# Surrogate-model predictions

| Crystal | Symmetry | Case | Method | Remark | Result |
|---|---|---|---|---|---|
| P-3m1 Tm2O2S(01-11) on R-3m RbSmO2(0001) | - | - | ML-r²SCAN+rVV10 | this method failed a lab check | work per unit area to separate the interface into two free surfaces 0.2 J/m² |
| AlGeP3 | Pnma | (210) surface, from the bulk band edges | ML-r²SCAN | - | ionization potential 5.1 eV |